A machine-learned model estimated all of the following values to approximate the stated functional; they are not calculations or measurements. Some random noise has been added.

Estimated interface segregation energy (referenced to the dopant inside the semiconductor, negative if the best interface site attracts it) for the Mg-on-Si substitution in the interfacial region of TaC (rock salt)/Si(110) (remark: an idealized interface) (estimated r²SCAN): about -3.15 eV.
Note that the estimated r²SCAN dopant segregation energy for a substitutional Be atom at an interface site in the Cr/SiGe(001) stack (remark: an idealized interface) is -0.8 eV.
Here the segregation energy per dopant atom for the NbO/Si(111) interface with the S_Si substitutional defect (remark: an idealized interface) is given by estimated r²SCAN as -3.54 eV.
Next is an interstitial Mn atom at the interface between Al0.6Nd0.4O1.5 and Si(001) (remark: an idealized interface; a learned potential made the glass), where estimated r²SCAN puts the interface segregation energy (referenced to the dopant inside the semiconductor, negative if the best interface site attracts it) at 0.44 eV.
The estimated r²SCAN functional places the segregation energy (best interface site versus semiconductor bulk, negative values favour pile-up) for Te substituting for Ge located at the Ge(001)/NiGa (CsCl type) boundary (remark: an idealized interface) at -2.59 eV.
For the segregation energy (best interface site versus semiconductor bulk, negative values favour pile-up) for the Pd_i defect at the interface between Cd (hcp) and Si(111) (remark: an idealized interface), the estimated r²SCAN value is about -1.4 eV.
Based on estimated r²SCAN, the energy of segregation (dopant at the optimal interface site minus dopant in the semiconductor) for B occupying one Si site at the Ti5Sn3 (relaxed from COD 1541129)/Si(111) interface (remark: an idealized interface) is estimated at about -1.2 eV.
Next is interstitial Ni at an interface site in the Ca/Si(110) stack (remark: an idealized interface), where estimated r²SCAN puts the energy of segregation (dopant at the optimal interface site minus dopant in the semiconductor) at -1.6 eV.
At the estimated r²SCAN level, the best-site segregation energy (interface minus semiconductor interior) for interstitial Cr at the interface of RhGa (relaxed from COD 1540930) on Si(111) (remark: an idealized interface) is -1.7 eV.
The segregation energy per dopant atom for F at an interstitial site at an interface site in the PtGe2/Si(001) stack (remark: an idealized interface), according to estimated r²SCAN, is -0.7 eV.
System: the Ga_Si substitutional defect sitting between the YPt2 (relaxed from COD 2310882) film and the Si(110) surface (remark: an idealized interface); functional: estimated r²SCAN; segregation energy (energy change on moving the dopant from inside the semiconductor to its most stable interface site): -0.9 eV.
If estimated r²SCAN is used for one Co atom in an interstitial position at the plane of contact between Cu and Ge(110) (remark: an idealized interface), the resulting energy of segregation (dopant at the optimal interface site minus dopant in the semiconductor) is -1.2 eV.
With estimated r²SCAN, the segregation energy (negative when the best interface site is more stable than a site inside the semiconductor) for the Pt (fcc)/Si(110) heterointerface hosting the Ta interstitial (remark: an idealized interface) is -2.7 eV.
In estimated r²SCAN, the energy of segregation (dopant at the optimal interface site minus dopant in the semiconductor) associated with an interstitial Hf atom at the Ge(001) face beneath a layer of TiO2 (remark: an idealized interface; a learned potential made the glass) is -5.5 eV.
System: an interface between LaGa2 (relaxed from COD 8101139) and Si(001) containing Bi on the Si sublattice (remark: an idealized interface); functional: estimated r²SCAN; minimum segregation energy (interface minus semiconductor interior, at the most favourable site): -1.24 eV.
For a system consisting of the Cu_i defect in the interfacial region of Ni2Ge/Ge(110) (remark: an idealized interface), the estimated r²SCAN segregation energy (negative when the best interface site is more stable than a site inside the semiconductor) is about -1.6 eV.
